Machine-learning estimates, not calculations

surrogate HSE06 predicts that a complex of a Ga_Al substitution and a Sb_Al substitution in α-Al2O3 has a defect-pair binding energy for Ga_Al(-2) + Sb_Al(-2) → Ga_Al–Sb_Al(-4) of -0.44 eV.